# Estimates from a network trained on simulations for real and hypothetical materials

| Crystal | Symmetry | Case | Theory | Remark | Result |
|---|---|---|---|---|---|
| Hf3ZrO8 | I-42m | Mn on Zr's site | ML-HSE06 | further charges may be stable | acceptor level (0/1-) above E_v 2.1 eV |
| silicon(111)/cobalt distannide interface, with segregated Sb | - | - | ML-r2SCAN | - | interfacial energy σ 0.5 J/m² |
| Ge4S10Sc5Te6Y | P-1, #2 | - | ML-HSE06 | - | estimated band gap E_g 1.4 eV |
| C26H20CoN10O2 | C2/m, #12 | - | ML-r2SCAN+rVV10 | - | estimated band gap E_g 1.5 eV |
| RaTe3Zr(101) surface | Pnma, #62 | - | ML-r2SCAN | - | ionization energy 4.7 eV |
| Ba7Br48Ca16Cd | P31m, #157 | - | ML-vdW-DF-cx | - | formation energy -2.1 eV atom⁻¹ |
| V(110) on BiOCl(001) (matlockite structure) | - | - | ML-r2SCAN+rVV10 | this method failed a lab check | work of separation W_sep 1.2 J/m² |
| MnSi(210) surface | P2_13, #198 | - | ML-PBEsol | - | γ_surf 2.7 J/m² |
| Ac2BiGe | Cmcm, #63 | - | ML-r2SCAN+rVV10 | - | formation energy -1.0 eV atom⁻¹ |
| AgCu5Sc6 | Cmmm, #65 | - | ML-r2SCAN | - | compression modulus 94 GPa |
| Bi2Cu2O4S2Sb | I4/mmm, #139 | - | ML-r2SCAN+rVV10 | - | intraband plasma frequency 1.9 eV |
| As2BaCa2 | Cm, #8 | - | ML-r2SCAN and r2SCAN+rVV10 | - | total (electronic + ionic) dielectric constant 14 |